{"formula": "Mg3PbTi8F40", "sg": "#8", "xc": "ML-PBE0", "predicted band gap [eV]": 6.46}